Output of a DFT surrogate for known or invented materials

Crystal & Symmetry & Method & Crystallographic density Dx [g/cm^3] \\
\hline
Ra2YBi5 & I4/mmm & ML-r²SCAN+rVV10 & 9.03 \\
SrCaPt2Zn2 & P-3m1 & ML-DFT (r2SCAN) & 8.16 \\